Machine-learning estimates, not calculations

At the estimated r2SCAN+rVV10 level, hexagonal Ru(10-11) on top of Ruddlesden-Popper Ba2ZrS4(001) (remark: this method failed a lab check: work of separation) shows a work of separation per unit area of 2 J/m2.